Estimated by a model fitted to DFT

According to estimated r²SCAN+rVV10, a film of tetragonal NbP(103) on SnSe(100) [Pnma] (remark: this method failed a lab check: work of separation) has an ideal work of separation (W_sep) of 0.65 J/m².
At the estimated r²SCAN+rVV10 level, Pnnm NiSb2(101) on Fm-3m Ni(100) shows an ideal work of separation (W_sep) of 2.55 J/m².
According to estimated r²SCAN+rVV10, Pm-3m TbZn(111) on R-3m PtCoO2(01-12) has an ideal work of separation (W_sep) of 3.58 J/m².
According to estimated r²SCAN+rVV10, V(110) on IrSi(011) (MnP structure) (remark: this method has passed no lab check, and failed one on pairs that react) has a separation work of 4.64 J/m².
According to estimated r²SCAN+rVV10, a film of tetragonal Ti5Te4(110) on cubic SnTe(100) (remark: this method failed a lab check: work of separation) has an ideal work of separation (W_sep) of 0.43 J/m².
At the estimated r²SCAN+rVV10 level, a film of tetragonal Ba2HfS4(110) on orthorhombic Ag2BaSnS4(010) shows an ideal work of separation (W_sep) of 0.69 J/m².
According to estimated r²SCAN+rVV10, a film of C11b TaNi2(001) on half-Heusler ZrCoBi(100) (remark: this method failed a lab check: work of separation) has an ideal work of separation (W_sep) of 3.25 J/m².
At the estimated r²SCAN+rVV10 level, a film of tetragonal TiAl(001) on orthorhombic PtSi(101) shows an ideal work of separation (W_sep) of 4.3 J/m².
At the estimated r²SCAN+rVV10 level, a film of face-centered cubic Rh(111) on chalcopyrite CaGeN2(110) (remark: this method failed a lab check: work of separation) shows an ideal work of separation (W_sep) of 2.22 J/m².
At the estimated r²SCAN+rVV10 level, Fm-3m LaS(100) on Fd-3m LuIr2(110) shows an ideal work of separation (W_sep) of 2.52 J/m².
According to estimated r²SCAN+rVV10, the Pt(111)/BaF2(110) interface (remark: this method failed a lab check: a work of adhesion's change between two substrates) has a separation work of 0.49 J/m².
At the estimated r²SCAN+rVV10 level, a film of cubic TiRu(111) on rhombohedral ZnTiO3(0001) (remark: this method failed a lab check: work of separation) shows an ideal work of separation (W_sep) of 2.58 J/m².